Pm5RuFe4 (P4/mmm, No. 123) / ML-r2SCAN / plasmonic quality −ε1/ε2 at 633 nm: 0.10
Ni5Mn2In (I4/mmm) / ML-r2SCAN / plasmonic quality −ε1/ε2 at 633 nm: 0.28
antiperovskite La3SnN / ML-r2SCAN / plasmonic quality −ε1/ε2 at 633 nm: 0.04
In8O3N5 (R-3m, No. 166) / ML-r2SCAN / plasmonic quality −ε1/ε2 at 633 nm: 0.00